The numbers that follow are not calculations or measurements: all are machine-learned estimates of what the specified method would give. Some random noise has been added.

With exchange and correlation described by ML-predicted hybrid DFT (HSE06), the pairing energy for neutral defects (isolated defects minus complex) for the (Cl(O)–F(i)) defect complex in B1 MgO is about 4.2 eV.
The ML-predicted hybrid DFT (HSE06) number for the E$_{b}$ for neutral defects (positive means attraction) of a complex of niobium on the tungsten site and a vacancy on the selenium sublattice in 2H-tungsten diselenide is about 0.22 eV.
The ML-predicted hybrid DFT (HSE06) functional places the binding energy for neutral pair from neutral constituents (energy released on pairing) for P at the C position complexed with Li at the Si position in 4H-carborundum at about 4.0 eV.
Applied to the (Sb_O + Zn_i) complex in bixbyite indium oxide (Ia-3), ML-predicted hybrid DFT (HSE06) gives the binding energy of the complex (neutral defects, positive = bound) as 1.0 eV.
At the ML-predicted hybrid DFT (HSE06) level, the complex binding energy for neutral defects (isolated defects minus complex) for the O–N complex (O_{i}–N_{i}) in 2H-WSe2 is about 0.5 eV.
With the ML-predicted hybrid DFT (HSE06) functional, the binding energy Eb (isolated defects minus complex) for neutral pair from neutral constituents for Zn on Ga's site next to interstitial Ru in zinc-blende GaP (F-43m) works out to 2.00 eV.
For a nearest-neighbor Au_Sn–Cu_i pair in α-SnO (P4/nmm, no. 129), the E_b (neutral defects, positive = bound) at the ML-predicted hybrid DFT (HSE06) level of theory is 0.97 eV.
In the case of the vacancy–Re complex (V_O–Re_Ti) in rutile (TiO2), the binding energy Eb for neutral defects (positive = bound) from ML-predicted hybrid DFT (HSE06) is 1.7 eV.
For a system consisting of MoTe2 monolayer containing a single silicon atom replacing Mo and phosphorus occupying one Mo site as nearest neighbours, the ML-predicted hybrid DFT (HSE06) binding energy (drop in energy from two distant neutral defects to one neutral pair) is 0.7 eV.
Note on a vacancy on the O sublattice neighboring a Ca-for-Mg substitution in MgO (magnesium oxide): association energy for neutral defects (positive = bound) with ML-predicted hybrid DFT (HSE06) is about 0.7 eV.
Method: ML-predicted hybrid DFT (HSE06); property: pairing energy (positive means attraction) for neutral pair from neutral constituents; structure: a defect pair of a Sb-for-Be substitution and a Be vacancy ($\mathrm{Sb_{Be}}$–$\mathrm{V_{Be}}$) in wurtzite BeO; value: 8.60 eV.
The ML-predicted hybrid DFT (HSE06) number for the binding energy of the complex (positive if bound) for neutral defects of a pair made of carbon substituting for oxygen and selenium substituting for oxygen in wurtzite BeO is about 2.11 eV.
ML-predicted hybrid DFT (HSE06) association energy for neutral defects (positive = bound) for the Hf<sub>i</sub>–Cl<sub>O</sub> complex in cubic scandium(III) oxide (Ia-3, cubic): -1.13 eV.
